Machine-learning estimates for materials that may not exist:

crystal & space group & functional & bulk resistivity at room temperature [micro-ohm cm] \\
\hline
SiSn$_{2}$Mo$_{6}$N & Pbcn & ML-DFT-r2SCAN & 58 \\
LiRhMg & P6$_{3}$/mmc & ML-DFT-r2SCAN & 10.3 \\
Ca$_{3}$La$_{3}$Zn$_{16}$Ga$_{6}$ & Pbcm & ML-PBEsol+SOC & 61 \\
LiPdZn$_{2}$ & Fm-3m & ML-DFT-r2SCAN & 6.5 \\